Estimates from a network trained on simulations (not first-principles results)

Formula; Space group; Theory; mh* [m0]
Sr2Al2SiO7; R3; ML-DFT-r2SCAN; 6.4
CsLiPuS3; Cmcm; ML-r2SCAN+rVV10; 2.12
BaSrGa2Se5; P21/c; ML-r2SCAN+rVV10; 1.27
K2SeI6; Fm-3m; ML-r2SCAN+rVV10; 1.01
BaSr6RhCO15; P1; ML-DFT-r2SCAN; 12.2
Li2Ba3Be2P4; P-4m2; ML-DFT-r2SCAN; 0.50
TiTeF8; P21/m; ML-r2SCAN+rVV10; 5.2
RbLuZnSe3; Cmcm; ML-r2SCAN+rVV10; 0.62
Ba3CoMn2O9; C2/m; ML-r2SCAN+U; 5.1
Rb4Na2Ce3P6; Cmmm; ML-DFT-r2SCAN; 1.99
NiIrF6; R-3; ML-r2SCAN+U; 9.8
K2HgSiS4; I-4; ML-r2SCAN+rVV10; 1.63
NaIrI6; C2/m; ML-r2SCAN+rVV10; 1.18
Mg2TaN3; C2/m; ML-DFT-r2SCAN; 0.78
Pb2FeWO6; P-1; ML-r2SCAN+U; 10.5
Y4As2Se3; Cc; ML-r2SCAN+rVV10; 0.47